triclinic calcium yttrium platinum oxide (CaY2PtO6) (space group P1, triclinic), (001) facet, from the bulk band edges
functional: ML-HSE06
electron affinity: 1.3 eV